# Neural-network predictions for real and hypothetical materials (not calculations)

* Zr40Cu35Ni19Ta6 glass: ML-r2SCAN meta-GGA (remark: a learned potential made the glass) mass density ρm 8.22 g/cm³